Estimated by a model fitted to DFT

* CrB(111) [Cmcm] on Na2O(111) [Fm-3m]: ML-estimated r2SCAN+rVV10 (remark: this method failed a lab check: work of separation) work of separation 0.63 J/m²
* TaN(11-20) [P-6m2] on YSi2(10-11) [P6/mmm]: ML-estimated r2SCAN+rVV10 work of separation 2.68 J/m²
* TmAu(110) [Pm-3m] on YAg(110) [Pm-3m]: ML-estimated r2SCAN+rVV10 work of separation 2.32 J/m²
* Pm-3m MgAg(100) on I4/mmm Y2BiO2(101): ML-estimated r2SCAN+rVV10 work of separation 1.24 J/m²
* I4/mcm Fe2B(001) on I4/mmm HfH2(112): ML-estimated r2SCAN+rVV10 work of separation 3.1 J/m²
* Ti-terminated Ti5Si3(0001) (Mn5Si3 type)/Rh(001) interface: ML-estimated r2SCAN+rVV10 (remark: this method has passed no lab check, and failed one on pairs that react) work of separation 5.59 J/m²
* WC(11-20) [P-6m2] on CaS(100) [Fm-3m]: ML-estimated r2SCAN+rVV10 (remark: this method failed a lab check: work of separation) work of separation 1.19 J/m²
* Co(0001) [P63/mmc] on CuS(0001) [P63/mmc]: ML-estimated r2SCAN+rVV10 work of separation 2.69 J/m²
* MgS(100) [Fm-3m] on Sb2Se3(101) [Pnma]: ML-estimated r2SCAN+rVV10 work of separation 0.24 J/m²
* Pm-3m LuMg(111) on P63/mmc Zr2N2S(0001): ML-estimated r2SCAN+rVV10 (remark: this method failed a lab check: work of separation) work of separation 1.94 J/m²
* MoO2(001) [P42/mnm] on Y2Ti2O7(100) [Fd-3m]: ML-estimated r2SCAN+rVV10 (remark: this method failed a lab check: work of separation) work of separation 1.99 J/m²
* Ir(111) [Fm-3m] on NbGa3(101) [I4/mmm]: ML-estimated r2SCAN+rVV10 work of separation 4.52 J/m²
* MgTiO3(0001) (ilmenite type)/Zr(0001) interface: ML-estimated r2SCAN+rVV10 (remark: this method failed a lab check: a work of adhesion's change between two substrates) work of separation 1.87 J/m²
* SrZn2P2(0001) [P-3m1] on CaH2(001) [Pnma]: ML-estimated r2SCAN+rVV10 work of separation 0.99 J/m²
* P42/mnm MnF2(101) on Fm-3m TbN(100): ML-estimated r2SCAN+rVV10 work of separation 1.31 J/m²
* I-42d MgSiAs2(101) on I4/mcm SrS2(001): ML-estimated r2SCAN+rVV10 work of separation 1.03 J/m²
* SiO2(10-10) [P3221] on AgBr(100) [Fm-3m]: ML-estimated r2SCAN+rVV10 work of separation 1.14 J/m²
* Ti3AlN(100) [Pm-3m] on Ca3PN(100) [Pm-3m]: ML-estimated r2SCAN+rVV10 (remark: this method failed a lab check: work of separation) work of separation 1.69 J/m²
* NiB(010) [Cmcm] on NdZn(100) [Pm-3m]: ML-estimated r2SCAN+rVV10 work of separation 2.77 J/m²
* Fd-3m LaMg2(111) on R-3m CsICl2(01-12): ML-estimated r2SCAN+rVV10 (remark: this method failed a lab check: work of separation) work of separation 2.21 J/m²
* CuAlO2(01-12) [R-3m] on GaSb(110) [F-43m]: ML-estimated r2SCAN+rVV10 work of separation 0.59 J/m²
* Ta2Si(112) [I4/mcm] on Co(10-11) [P63/mmc]: ML-estimated r2SCAN+rVV10 work of separation 4.53 J/m²
* GeO2(101) [P42/mnm] on Mg2Si(111) [Fm-3m]: ML-estimated r2SCAN+rVV10 work of separation 1.74 J/m²
* Hf5Ge3(0001) [P63/mcm] on Bi(0001) [R-3m]: ML-estimated r2SCAN+rVV10 work of separation 1.88 J/m²
* TaNi2(001) [I4/mmm] on Cs2HgO2(001) [I4/mmm]: ML-estimated r2SCAN+rVV10 (remark: this method failed a lab check: work of separation) work of separation 0.57 J/m²
* TiC(100) [Fm-3m] on ZrSi(111) [Cmcm]: ML-estimated r2SCAN+rVV10 work of separation 2.04 J/m²
* P6222 TaGe2(0001) on P6/mmm LaCu2(0001): ML-estimated r2SCAN+rVV10 work of separation 3 J/m²
* I41/amd YSi2(001) on Pm-3m VIr3(111): ML-estimated r2SCAN+rVV10 work of separation 3.97 J/m²
* PdCoO2(01-12) [R-3m] on BaTiO3(11-20) [R3m]: ML-estimated r2SCAN+rVV10 (remark: this method failed a lab check: work of separation) work of separation 0.95 J/m²
* TiC(100) [Fm-3m] on Y2Ti2O7(100) [Fd-3m]: ML-estimated r2SCAN+rVV10 (remark: this method failed a lab check: work of separation) work of separation 0.96 J/m²
* Pnna BiNbO4(010) on R-3 CaPtF6(01-12): ML-estimated r2SCAN+rVV10 work of separation 0.28 J/m²
* Cr2AlC(0001) [P63/mmc] on Ac(100) [Fm-3m]: ML-estimated r2SCAN+rVV10 work of separation 2.75 J/m²